formula	functional	remark	work of separation (WoS) [J/m^2]
Nb2C (0001) with a Pt (111) overlayer	ML-r²SCAN+rVV10	this method failed a lab check	5.93
NbSi2 (11−21) with a Pt (001) overlayer	ML-r²SCAN+rVV10	this method failed a lab check	4.98